Estimates for ideal, clean interfaces

[ML-predicted r²SCAN+rVV10] ruthenium (101̄1) [P6₃/mmc] grown on CoSn (101̄0) [P6/mmm]: work of separation = 3.8 J m⁻²
[ML-predicted r²SCAN+rVV10] yttrium tetraboride (100) [P4/mbm] grown on scandium tantalate (010) [P2/c] (remark: this method failed a lab check: work of separation): work of separation = 1.3 J m⁻²
[ML-predicted r²SCAN+rVV10] nickel(II) sulfide (112̄0) [R3m] grown on zinc cyanamide (110) [I4̄2d] (remark: this method failed a lab check: work of separation): work of separation = 0.4 J m⁻²
[ML-predicted r²SCAN+rVV10] Pnma PtSi(100) on Cmcm CaSO4(100) (remark: this method failed a lab check: work of separation): work of separation = 0.7 J m⁻²
[ML-predicted r²SCAN+rVV10] SrMg (111) [Pm3̄m] grown on Ba₅Ta₄O₁₅ (0001) [P3̄m1] (remark: this method failed a lab check: work of separation): work of separation = 1.7 J m⁻²
[ML-predicted r²SCAN+rVV10] Mg₃NF₃ (100) [Pm3̄m] grown on silver aluminum sulfide (101) [I4̄2d]: work of separation = 0.8 J m⁻²
[ML-predicted r²SCAN+rVV10] hafnium dihydride (101) [I4/mmm] grown on lanthanum nitride (100) [Fm3̄m] (remark: this method failed a lab check: work of separation): work of separation = 1.4 J m⁻²
[ML-predicted r²SCAN+rVV10] interface between iron (110) and molybdenum mononitride (101̄0) (remark: this method has passed no lab check, and failed one on pairs that react): work of separation = 3.5 J m⁻²
[ML-predicted r²SCAN+rVV10] tantalum carbide (100) [Fm3̄m] grown on palladium monosilicide (101) [Pnma]: work of separation = 2 J m⁻²
[ML-predicted r²SCAN+rVV10] Pm-3m Ti3InN(111) on Pm-3m Ti3AlC(110): work of separation = 3.7 J m⁻²
[ML-predicted r²SCAN+rVV10] ZrRu (111) [Pm3̄m] grown on thorium monophosphide (100) [Fm3̄m]: work of separation = 3.2 J m⁻²
[ML-predicted r²SCAN+rVV10] P3121 GeO2(01-11) on P63mc AlN(10-10): work of separation = 1.7 J m⁻²